Machine-learning estimates, not calculations

Q: What does surrogate HSE06 give for a vacant Si site next to an extra, interstitial Mn atom in orthorhombic Si2N2O (remark: shallow levels aren't counted)?
A: The -1/-2 ionization level above the VBM is 3.44 eV.

Q: What does ML-HSE06 give for a nearest-neighbor pair of a vacancy on the oxygen site and copper on the yttrium site in cubic Y2O3 (Ia-3)?
A: The complex binding energy, Cu_Y(-2) + v_O(+2) → Cu_Y–v_O(0) is 2.46 eV.

Q: What does surrogate HSE06 give for Be on the Sn sublattice and Sr occupying one Sn site on neighbouring sites in alpha-SnO (P4/nmm) (remark: shallow levels aren't counted)?
A: The (0/-2) level measured from the valence band maximum is 0.6 eV.

Task: estimate the estimated HSE06 result for Al occupying one Ga site as a nearest neighbour of C substituting for Ga in β-Ga2O3.
Answer: energy gain upon Al_Ga(0) + C_Ga(+2) → Al_Ga–C_Ga(+2) 0.06 eV

Task: estimate the surrogate r2SCAN result for Sn_Zn–V_Zn pair in the 0 charge state in zinc-blende ZnS.
Answer: long-range migration barrier 1.61 eV

Q: What does ML-estimated HSE06 give for P on Si's site next to Sn on Hf's site in HfSiO4 (I41/amd) (remark: shallow levels aren't counted)?
A: The location of ε(-3/-5) above the valence band edge is 7.02 eV.

Q: What does ML-r2SCAN give for diffusing Te interstitials with charge +2 in rhombohedral YOF?
A: The migration barrier is 1.71 eV.

Q: What does estimated HSE06 give for Cu_int in the +2 charge state in SiO2 (P3221) (α-quartz)?
A: The migration energy is 0.1 eV.